Machine-learning estimates:

ML-r²SCAN run on (0001)-oriented hexagonal La2ZrBi2S surface (P6_3/mmc) finished: electron work function = 2.95 eV
ML-HSE06+SOC run on junction between MgSeTe (Te fraction 0.1875) and AlSb, coherently strained to (110)-oriented AlSb (remark: this method failed a lab check) finished: valence band step from the second layer to the first layer = -1.80 eV
ML-r2SCAN+rVV10 run on (001)-oriented orthorhombic Ni12Au2HgSn5 surface (Fmm2) finished: electron work function = 4.66 eV
ML-r2SCAN+rVV10 run on orthorhombic TiRuS3 (Pna2_1) finished: shear modulus = 66 GPa
ML-r²SCAN run on Cr (Im-3m), dilute Zn solute finished: solution energy relative to the elemental solute = 0.48 eV
ML-HSE06+SOC run on junction between SiGe (Ge fraction 0.75) and Zn0.8125Cd0.1875S0.5625Te0.4375, coherently strained to (110)-oriented Ge (remark: this method failed a lab check) finished: conduction band step from the first layer to the second layer = 0.19 eV
ML-r2SCAN+rVV10 run on glassy Ge–Si–Te–Se (15 at.% Ge, 46 at.% Si, 23 at.% Te and 16 at.% Se) (remark: a learned potential made the glass) finished: material density = 3.98 g/cm³
ML-r2SCAN+D3 run on glassy Ge–Te–Se–S (4 at.% Ge, 66 at.% Te, 26 at.% Se and 4 at.% S) (remark: a learned potential made the glass) finished: energy of formation = 0.07 eV atom⁻¹
ML-r²SCAN run on triclinic Ca2Ho4AlCoS11 (P-1), for T = 300 K finished: lattice thermal conductivity without isotope scattering = 1.46 W/m·K
ML-r2SCAN with HSE06 band edges run on ZrCu5/Ga2AsSb (001) metal-semiconductor junction (remark: this method failed a lab check) finished: n-type Schottky barrier = -0.01 eV
ML-GGA-PBEsol run on monoclinic Sc4TiZn5O13 (P2/c) finished: B0 = 163 GPa
ML-GGA-PBEsol run on (211)-oriented cubic LiRuIn2 surface (Fm-3m) finished: electron work function = 4.00 eV